These calculated values have been blurred a little, so none is exact.

With the approximate HSE06+SOC functional, the change in electron Schottky barrier height for wide sample 6 of an amorphous Ti₀.₅₀(Si,Ge)0.50 contact to Si₀.₅Ge₀.₅ with Se-for-Si substitution at film site 1 (coordination: 3 Ge, 1 Si) works out to -0.14 eV.
In approximate HSE06+SOC, the change in electron Schottky barrier height associated with S for Si in the film (site 2, with 5 Ti and 1 Si as neighbours) at a contact of amorphous Ti0.50Si0.50 on Si, wide sample 8 is 0.00 eV.
Here the change in electron Schottky barrier height for Sb_Si in the film at the a-Ti₀.₅₀Si₀.₅₀/Si interface (sample 4, site 1, neighbors: 1 Ti, 3 Si) is given by approximate HSE06+SOC as 0.12 eV.
As for As for Si in plane 1 (site 1, with 1 Mo and 4 Si as neighbours) at a contact of amorphous Mo0.33Si0.67 on Si, sample 1, the change in electron Schottky barrier height with approximate r2SCAN (VASP, relaxed) comes out at about -0.10 eV.
The change in electron Schottky barrier height for the S-on-Si defect in atomic layer 4 (site 8, next to 4 Si atoms) of the Si/amorphous Ti₀.₅₀Si₀.₅₀ junction, wide sample 9, according to approximate r2SCAN (VASP, relaxed), is about -0.3 eV.
Approximate HSE06+SOC change in electron Schottky barrier height for the Al-on-Si defect in atomic layer 5 (site 3, next to 4 Si atoms) of the Si/amorphous Ti₀.₅₀Si₀.₅₀ junction, wide sample 3: 0.26 eV.
If approximate HSE06+SOC is used for the S-doped a-Ti₀.₅₀Si₀.₅₀/Si contact (wide sample 3, dopant on Si site 6 in the film, next to 7 Ti + 2 Si), the resulting change in electron Schottky barrier height is -0.02 eV.
The change in electron Schottky barrier height that approximate HSE06+SOC assigns to Ga_Si in the film at the a-Ti₀.₅₀Si₀.₅₀/Si interface (sample 3, site 1, neighbors: 4 Ti, 3 Si) is 0.16 eV.
For P_Si in the film at the a-Ti₀.₅₀Si₀.₅₀/Si interface (sample 23, site 2, neighbors: 5 Ti, 2 Si), we find the approximate HSE06+SOC change in electron Schottky barrier height to be 0.23 eV.
The approximate r2SCAN (Ansatz, on VASP's structure) functional places the change in electron Schottky barrier height for B for Si in the film (site 2, with 4 Ti and 4 Si as neighbours) at a contact of amorphous Ti0.50Si0.50 on Si, sample 3 at 0.01 eV.
If you need the change in electron Schottky barrier height for Ga_Ge in the film at the a-Ti₀.₅₀Ge₀.₅₀/Ge interface (sample 1, site 7, neighbors: 7 Ti, 1 Ge), approximate HSE06+SOC gives about 0.1 eV.
Method: approximate r2SCAN (Ansatz, on VASP's structure, force limit: 0.01); property: change in electron Schottky barrier height; structure: the Se-on-Si defect in atomic layer 5 (site 8, next to 4 Si atoms) of the Si/amorphous Ti₀.₅₀Si₀.₅₀ junction, wide sample 1; value: -0.28 eV.
The approximate HSE06+SOC functional places the change in electron Schottky barrier height for Sn for Si in plane 3 (site 1, with 4 Si as neighbours) at a contact of amorphous Ti0.50Si0.50 on Si, sample 17 at about 0.03 eV.
For P in a void of the film (site 3, with 2 Ti, 2 Ge and 2 Si as neighbours) at a contact of amorphous Ti0.50(Si,Ge)0.50 on Si0.5Ge0.5, sample 17, the change in electron Schottky barrier height at the approximate r2SCAN (VASP, unrelaxed, k points: 2) level of theory is -0.03 eV.
